Machine-learning estimates, not calculations

1. ZB GaAs, Liᵢ–I_As pair: estimated DFT-HSE06 E_bind (Fermi level at the conduction band minimum, energy cost of separating the pair) 0.14 eV